# A fitted model's guesses for possibly hypothetical materials

We ran ML-r2SCAN shifted to the HSE06 gap on GdO₃Pr (Pnma, orthorhombic) and found that its n_∞ is 2.01.

When Ag₂CsF₁₁Pd₂Rb₂ (I4/m, tetragonal) is calculated with ML-r2SCAN shifted to the HSE06 gap, the n_∞ is 2.28.

When AcAlBaSe₄ (P2₁/m, monoclinic) is calculated with ML-r2SCAN+rVV10 shifted to the HSE06 gap, the n_∞ is 2.39.

We ran ML-r2SCAN shifted to the HSE06 gap on Cs₂O₈PTbTe (Ibca, orthorhombic) and found that its n_∞ is 1.71.

We ran ML-r2SCAN shifted to the HSE06 gap on Ba3Ga2N4 (C2/m) and found that its n_∞ is 2.50.

When BiHf₂InNi₂ (I4̄2d, tetragonal) is calculated with ML-r2SCAN shifted to the HSE06 gap+SOC, the n_∞ is 4.62.

When ordered Cs₀.₂₅K₀.₇₅I (Fm3̄m, cubic) is calculated with ML-r2SCAN+rVV10 shifted to the HSE06 gap, the n_∞ is 1.70.

When Li₂O₆PTa (R3, rhombohedral) is calculated with ML-r2SCAN shifted to the HSE06 gap, the n_∞ is 1.91.